Task: estimate the ML-r2SCAN+rVV10 result for BeIn2S4 [#173].
Answer: effective mass of electrons 0.29 m₀

Task: estimate the ML-r2SCAN+rVV10 result for K2La2NpTe6 [C2/m].
Answer: effective mass of electrons 8.2 m₀

Task: estimate the ML-r2SCAN result for Ba4CuLa3O12 [#8].
Answer: effective mass of electrons 12.7 m₀

Task: estimate the ML-r2SCAN result for Ba6Al6ZnCd2Hg2Te20 [#5].
Answer: effective mass of electrons 0.48 m₀